Estimates for ideal, clean interfaces

With surrogate r²SCAN+rVV10, we obtain for Pbcn W2C(010) on Fm-3m Pd(110) an ideal work of separation (W<sub>sep</sub>) of 4.57 J/m².